Estimates for ideal, clean interfaces

Q: What does ML-estimated r2SCAN+rVV10 give for a Zr (10-11)/InTe (111) junction?
A: The work of separation is 2.44 J m⁻².

Q: What does ML-estimated r2SCAN+rVV10 give for a ScPt3 (100)/In (101) junction?
A: The work of separation is 3.27 J m⁻².

Q: What does ML-estimated r2SCAN+rVV10 give for a Ni3S2 (01-12)/Si (110) junction (remark: this method failed a lab check: work of separation)?
A: The work of separation is 3.14 J m⁻².

Q: What does ML-estimated r2SCAN+rVV10 give for the La (001)–HfC (110) (rock salt type) interface (remark: this method has passed no lab check, and failed one on pairs that react)?
A: The work of separation is 3.62 J m⁻².

Task: estimate the ML-estimated r2SCAN+rVV10 result for Fm-3m ThP(100) on I41/amd Sn(110).
Answer: work of separation 1.24 J m⁻²

Task: estimate the ML-estimated r2SCAN+rVV10 result for an Ag2SiO3 (001)/K2PtCl6 (100) junction.
Answer: work of separation 0.86 J m⁻²

Q: What does ML-estimated r2SCAN+rVV10 give for an Ir4Si5 (100)/RuAl (111) junction?
A: The work of separation is 4.59 J m⁻².

Task: estimate the ML-estimated r2SCAN+rVV10 result for Pm-3m BaNbO3(110) on I-42d AgAlSe2(103) (remark: this method failed a lab check: work of separation).
Answer: work of separation 1.29 J m⁻²

Q: What does ML-estimated r2SCAN+rVV10 give for P63/mmc Co(0001) on Fm-3m CaTe(100) (remark: this method failed a lab check: work of separation)?
A: The work of separation is 1.2 J m⁻².

Task: estimate the ML-estimated r2SCAN+rVV10 result for Pm-3m ScAl3(100) on I4/mcm Ni2B(101).
Answer: work of separation 4.1 J m⁻²

Task: estimate the ML-estimated r2SCAN+rVV10 result for a cubic TaN (100)/Bi2Te2Se (0001) junction (remark: this method failed a lab check: work of separation).
Answer: work of separation 0.83 J m⁻²

Task: estimate the ML-estimated r2SCAN+rVV10 result for a Ti3O (0001)/Cu3Ge (100) junction.
Answer: work of separation 3.86 J m⁻²

Task: estimate the ML-estimated r2SCAN+rVV10 result for a HfTe5 (010)/NbAu2 (11-20) junction.
Answer: work of separation 1.1 J m⁻²

Q: What does ML-estimated r2SCAN+rVV10 give for Cmcm Pd3Te2(021) on Fm-3m InTe(111)?
A: The work of separation is 1.55 J m⁻².

Task: estimate the ML-estimated r2SCAN+rVV10 result for an Y5Si3 (10-10)/KSnAs (10-10) junction (remark: this method failed a lab check: work of separation).
Answer: work of separation 1.65 J m⁻²

Task: estimate the ML-estimated r2SCAN+rVV10 result for P63/mmc La(0001) on P63/mcm Sc5Ge3(10-11).
Answer: work of separation 2.12 J m⁻²

Q: What does ML-estimated r2SCAN+rVV10 give for a Ni3P (110)/NdSe (100) junction?
A: The work of separation is 2.04 J m⁻².

Q: What does ML-estimated r2SCAN+rVV10 give for I-42d CuGaS2(110) on P63/mmc BN(0001)?
A: The work of separation is 0.26 J m⁻².

Task: estimate the ML-estimated r2SCAN+rVV10 result for a TmAu (111)/VH2 (111) junction.
Answer: work of separation 2.04 J m⁻²

Q: What does ML-estimated r2SCAN+rVV10 give for an AgGaTe2 (101)/cubic ZrO2 (111) junction?
A: The work of separation is 0.37 J m⁻².

Q: What does ML-estimated r2SCAN+rVV10 give for a Ti2AlN (0001)/YOF (0001) junction (remark: this method failed a lab check: work of separation)?
A: The work of separation is 1.09 J m⁻².

Task: estimate the ML-estimated r2SCAN+rVV10 result for a ScB12 (110)/Hf5Te4 (100) junction.
Answer: work of separation 1.48 J m⁻²

Q: What does ML-estimated r2SCAN+rVV10 give for Pm-3m PdCu3(110) on Cmcm InBr(110) (remark: this method failed a lab check: work of separation)?
A: The work of separation is 1.47 J m⁻².

Q: What does ML-estimated r2SCAN+rVV10 give for Pm-3m VTc(111) on Fm-3m Au(100)?
A: The work of separation is 3.54 J m⁻².